an ML model of the study of a defect (r2SCAN, against HSE06's band edges, with one trapped carrier's self-interaction removed) gives P on the Si site (PSi) in Rb3GdSi2O7 (P63/mmc, #194) (remark: further charges may be stable) a defect's formation energy in mid-gap, under the growth that favours it of -0.3 eV. ML-HSE06 + spin-orbit coupling gives In0.5Al0.375Ga0.125As/InAs on GaAs(001) (remark: this method failed a lab check) an electron barrier from the first layer into the second of -0.6 eV. ML-r2SCAN meta-GGA predicts that the (100) face of CaEu2B10O19 (C2, #5) (from the bulk band edges) has an ionization energy of 7.0 eV. ML-r2SCAN meta-GGA gives the CdS(10-10)/TiB2 interface an interface energy of 1.5 J/m². ML-r2SCAN meta-GGA gives Mg4Ge4Ir6Pd5 (Pmm2) (remark: without LO-TO splitting) a highest zone-center phonon frequency of 304 cm-1. ML-r2SCAN meta-GGA gives a neutral vacancy on the Ca sublattice (VCa) in Ca4Mg3Ag2Be3As8 (P3m1, #156) (Ca-rich regime) a formation energy of 4.5 eV. ML-r2SCAN+rVV10 gives the (100) face of magnesium hydride (Pca21, #29) a surface energy of 0.7 J/m2. ML-r2SCAN+rVV10 predicts that the Hf(0001)–Al-terminated LiAlO2(101) (γ-LiAlO2 structure) interface (remark: this method failed a lab check) has a work of separation of 2.4 J/m².